Estimates from a network trained on simulations for real and hypothetical materials.

compound & symmetry & system & method & formation energy E$_f$ [eV] \\
\hline
Ni$_4$V$_9$Mg$_9$As$_6$O$_{51}$ & P$\bar{4}$2$_1$m & neutral vacancy on the O sublattice, O-rich & ML-r2SCAN+U & 0.29 \\
Al$_3$LaO$_6$ & Fdd2 & neutral vacancy on the Al sublattice, Al-rich & ML-DFT (r2SCAN) & 11.66 \\
Cu5AlO4 & C2 & neutral O vacancy, O-rich & ML-DFT (r2SCAN) & 3.45 \\
PdIr$_3$ & I4/mcm & neutral vacancy on the Pd sublattice, Pd-rich & ML-DFT (r2SCAN) & 1.36 \\
La$_4$N$_2$Se$_3$ & Pnnm & neutral vacancy on the La sublattice, La-rich & ML-DFT (r2SCAN) & 7.09 \\
Ga$_2$TaGe$_2$ & P4$_2$/m & neutral vacancy on the Ga sublattice, Ga-rich & ML-DFT (r2SCAN) & 0.48 \\
Sr2Ga4PtSb3 & P-4m2 & neutral Pt vacancy, Pt-rich & ML-DFT (r2SCAN) & 1.23 \\
ordered Rb$_2$Ge$_{0.5}$Si$_{0.5}$Se$_3$ & Cm & neutral vacancy on the Si sublattice, Si-rich & ML-r2SCAN+rVV10 & 2.90 \\